These calculated values have been blurred a little, so none is exact.

Result for Mo_{i} diffusion in zincblende ZnS (triply positive, unpaired electrons: 3), approximate r²SCAN level, migration barrier for 3D diffusion: about 1.24 eV.
Approximate r²SCAN migration barrier for 3D diffusion for Si migration by the interstitial mechanism in GaP (F-43m, zinc-blende, charge 0): about 0.9 eV.
Result for the chlorine–vacancy pair moving on the oxygen sublattice in bixbyite Sc2O3 (triply positive), approximate r²SCAN level, migration barrier for 3D diffusion: 2.1 eV.
The approximate r²SCAN value of the E_m along [0 0 1] for Co_{i} diffusion in orthorhombic Si2N2O (singly positive, unpaired electrons: 2) is 0.19 eV.
With approximate r²SCAN, the migration barrier for 3D diffusion for the cobalt–vacancy pair moving on the gold sublattice in Au is about 0.42 eV.
Here the migration barrier for 3D diffusion for La_{i} diffusion in fluorite-type CaF2 (triply positive) is given by approximate HSE as 2.91 eV.
Question: For He_{i} diffusion in ordered ferroelectric Hf0.5Zr0.5O2 (net charge 0), what is the energy barrier for migration within the (0 1 0) plane in approximate r²SCAN? Answer: about 1.48 eV.
